Machine-learning estimates for real and hypothetical materials (not simulated directly).

crystal; symmetry; case; functional; surface energy [J m-2]
ZnInGeAs3; C222; (301) surface; ML-r²SCAN; 0.66
RuSi₂ (111); C2/m; -; ML-RPBE; 1.41
BaMg₄Ge₂N₆ (112̄); C2/m; -; ML-r²SCAN; 1.14
La₃Lu₅O₁₂ (100); Ia3̄d; -; ML-r²SCAN; 1.36
Sc5Sb3S; P63/mcm; (0001) surface; ML-r²SCAN+rVV10; 1.17
Ru2Fe3Al3; C2/m; (010) surface; ML-r²SCAN; 2.16
KGaSiS₄ (100); I4̄; -; ML-r²SCAN+rVV10; 0.37
Ti₈CuIr₂Au (110); P4₂/mmc; -; ML-r²SCAN; 2.29
Ti₂W₂GaC₃ (101̄3); P6₃/mmc; -; ML-r²SCAN; 2.32
Mg₂Ta₅Ti₃Al₅Mo₅ (102); C2; -; ML-r²SCAN; 2.27
Nb₉Co₄Ge (101); I4/mcm; -; ML-r²SCAN; 2.55
ZnMn5S8; F-43m; (110) surface; ML-r²SCAN+rVV10; 0.74
TcSiGa₂ (100); P4/mmm; -; ML-r²SCAN; 0.99
ThGe (010); Cmcm; -; ML-r²SCAN+rVV10; 1.22
CsRbCu₂TiO₄ (010); Ima2; -; ML-r²SCAN+rVV10; 0.39
Li₁₄Zn₁₂N₁₃ (011̄); P1; -; ML-r²SCAN; 0.98
Na₂Ga₇Ge (001); P4mm; -; ML-r²SCAN; 0.60
ZnP₂ (100); P2₁/c; -; ML-r²SCAN; 0.59
La₃SiN₂ (202̄1); P6₃/mmc; -; ML-r²SCAN; 0.73
Cu₅H₂₆C₁₄ (210); P222₁; -; ML-r²SCAN+rVV10; 0.21
Mn₃Ga₈Co₅Ni₄ (001); Cm; -; ML-r²SCAN; 1.61
SrAlCr (101̄2); P6̄m2; -; ML-r²SCAN; 0.80
TaGeSb (001); C2/m; -; ML-r²SCAN; 0.70
HfBaN₂ (112̄0); P6₃/mmc; -; ML-r²SCAN; 0.70